Rough figures, taken from calculations and perturbed at random

Within approximate hybrid DFT (HSE06), Zn$_\text{Ga}$-N$_\text{O}$ in monoclinic Ga$_{2}$O$_{3}$ is found to have a binding energy (positive if they attract) (N_O(+2) + Zn_Ga(0) → N_O–Zn_Ga(+2)) of 1.6 eV.
Ga on Si's site next to Si on C's site in 4H-SiC (P63mc) was studied in approximate hybrid DFT (HSE06) (remark: Ga_Si–Si_C(+5) can rearrange into a lower defect; Ga_Si–Si_C(+5) may not be converged; Ga_Si–Si_C can rearrange into a lower defect), where its binding energy (positive if they attract) (Ga_Si(0) + Si_C(+1) + 4 h⁺ → Ga_Si–Si_C(+5)) equals 1.7 eV.
Within approximate hybrid DFT (HSE06), N$_\text{O}$-N$_\text{O}$ in HfZrO$_{4}$ (Pc) (an ordered alloy) is found to have a binding energy (positive if they attract) (N_O(0) + N_O(+1) → N_O–N_O(+1)) of 2.3 eV.
Ca on Al's site next to a vacancy of Al in alpha-Al2O3 (R-3c) was studied in approximate hybrid DFT (HSE06) (remark: Ca_Al–v_Al(0) can rearrange into a lower defect; Ca_Al–v_Al can rearrange into a lower defect; the host may rearrange around v_Al(+1); v_Al can rearrange into a lower defect), where its binding energy (positive if they attract) (Ca_Al(-1) + v_Al(+1) → Ca_Al–v_Al(0)) equals 1.63 eV.
Within approximate hybrid DFT (HSE06), Zr$_\text{Hf}$-Ta$_\text{Hf}$ in monoclinic HfO$_{2}$ (P2$_{1}$/c) is found to have a binding energy (positive if they attract) (Ta_Hf(0) + Zr_Hf(0) → Ta_Hf–Zr_Hf(0)) of -0.3 eV.
Within approximate hybrid DFT (HSE06), Li$_\text{i}$-Zr$_\text{Si}$ in alpha-quartz SiO$_{2}$ is found to have a binding energy (positive if they attract) (Fermi level at mid-gap) of -0.11 eV.
Va$_\text{Zn}$-S$_\text{O}$ in ZnO was studied in approximate hybrid DFT (HSE06) (remark: S_O–v_Zn can rearrange into a lower defect), where its binding energy (positive if they attract) (S_O(0) + v_Zn(+1) → S_O–v_Zn(+1)) equals 3.43 eV.
Within approximate hybrid DFT (HSE06), C$_\text{S}$-C$_\text{S}$ in 2H-MoS$_{2}$ is found to have a binding energy (positive if they attract) (C_S(-1) + C_S(-1) → C_S–C_S(-2)) of 0.49 eV.